Estimated by a model fitted to DFT

Q: What does ML-estimated HSE give for N_As-Sr_Ga in zinc blende GaAs (F-43m) (remark: shallow levels aren't counted)?
A: The ε(0/1-) − E_v is 0.11 eV.

Q: What does estimated HSE give for Nb on Al's site next to Ti on Al's site in α-Al2O3 (R-3c) (remark: shallow levels aren't counted)?
A: The ε(0/1-) − E_v is 6.1 eV.

Q: What does ML-HSE give for C_O-Ca_In in bixbyite In2O3 (remark: shallow levels aren't counted)?
A: The ε(3+/1+) − E_v is 2.58 eV.

Q: What does ML-estimated HSE give for Cu on Si's site next to interstitial F in alpha-quartz SiO2 (P3221) (remark: shallow levels aren't counted)?
A: The ε(2-/3-) − E_v is 4.54 eV.

Q: What does ML-estimated HSE give for C_Ce-Sr_Ce in ceria (CeO2) (Fm-3m) (remark: shallow levels aren't counted)?
A: The ε(2+/1+) − E_v is 0.71 eV.

Q: What does ML-estimated HSE give for V_Si-Fe_i in diamond cubic Si (Fd-3m) (remark: shallow levels aren't counted)?
A: The ε(0/1-) − E_v is 0.81 eV.

Q: What does estimated HSE give for a substitutional As impurity adjacent to a vanadium interstitial in diamond-cubic Ge (remark: shallow levels aren't counted)?
A: The ε(1+/0) − E_v is 0.54 eV.

Task: estimate the ML-predicted HSE result for Co_i-F_i in monoclinic HfO2 (remark: shallow levels aren't counted).
Answer: ε(1-/2-) − E_v 5.23 eV

Task: estimate the surrogate HSE result for C_Al-Fe_Al in wurtzite AlN (P63mc) (remark: shallow levels aren't counted).
Answer: ε(0/1-) − E_v 4.35 eV

Q: What does estimated HSE give for Ta_Al-Zn_Al in rhombohedral perovskite LaAlO3 (remark: shallow levels aren't counted)?
A: The ε(1+/0) − E_v is 4.59 eV.

Q: What does surrogate HSE give for O_C-S_Si in 4H-SiC (remark: shallow levels aren't counted)?
A: The ε(1+/0) − E_v is 2.38 eV.

Q: What does ML-HSE give for Nb_Si-Zr_Si in β-Si3N4 (remark: shallow levels aren't counted)?
A: The ε(0/1-) − E_v is 3.85 eV.

Task: estimate the surrogate HSE result for Si_Y-Cl_i in cubic Y2O3 (remark: shallow levels aren't counted).
Answer: ε(2+/1+) − E_v 1.9 eV

Q: What does surrogate HSE give for Be_Ga-Mo_Ga in wurtzite GaN (P63mc) (remark: shallow levels aren't counted)?
A: The ε(1+/0) − E_v is 1.99 eV.

Q: What does surrogate HSE give for Zn_Sc-Zn_Sc in cubic Sc2O3 (remark: shallow levels aren't counted)?
A: The ε(0/2-) − E_v is 1.53 eV.

Task: estimate the estimated HSE result for C_Hf-N_O in hafnon (HfSiO4) (remark: shallow levels aren't counted).
Answer: ε(1-/3-) − E_v 5.25 eV